Machine-learning estimates for materials that may not exist (not calculations)

Within ML-RPBE, the (1 0 0) CuSc$_2$Te$_4$ surface (No. 227) is found to have an energy of adsorption of CO (GGA-RPBE) of -0.49 eV.
Within ML-r²SCAN+rVV10, amorphous Co66Si21Zn13 oxide (remark: a learned potential made the glass) is found to have a density of 4.64 g/cm³.
Within ML-r²SCAN+rVV10 with HSE06 band edges, a film of orthorhombic potassium peroxide (010) on orthorhombic Ca$_3$SiO(001) is found to have a hole barrier from KO into Ca$_3$SiO of -3.35 eV.
Within ML-r2SCAN, Ba$_2$Ag$_2$TeSF$_2$ (No. 7) (remark: without LO-TO splitting) is found to have an ω$_{max}$(Γ) of 277 cm⁻¹.
Within ML-r2SCAN, the (2 1 3) Rh$_2$LaGe surface (No. 139) is found to have a work function φ of 2.96 eV.
Within ML-r2SCAN, amorphous 75CaO·25TiO$_2$ (remark: a learned potential made the glass) is found to have a DC dielectric constant of 15.2.
YBiO$_3$ (No. 161) was studied in ML-r2SCAN, where its α$_V$/3 at room temperature equals 6.0 10⁻⁶/K.
Within ML-HSE06 + SOC, In$_{0.3125}$Al$_{0.3125}$Ga$_{0.375}$As/In$_x$Al$_{1-x}$P (x = 0.25) on a (001) Zn$_{0.5}$Cd$_{0.5}$Se substrate (remark: this method failed a lab check) is found to have a hole barrier from In$_{0.3125}$Al$_{0.3125}$Ga$_{0.375}$As into In$_{0.25}$Al$_{0.75}$P of 0.49 eV.
BeP2 (C2/c) was studied in ML-r2SCAN, where its κ$_L$ (avg., isotopically pure, 300 K, r2SCAN-BTE) equals 91 W m-1 K-1.
Within ML-r2SCAN, Sc3Ti3Mn7C7 (Pmmn) is found to have a modulus of elasticity in shear of 106 GPa.
Within ML-r²SCAN+rVV10, amorphous Se75Ti25 oxide (remark: a learned potential made the glass) is found to have an elastic modulus of 46.7 GPa.
Si$_{39}$C$_{41}$ (No. 81) was studied in ML-r2SCAN, where its electron band mass equals 0.38 mₑ.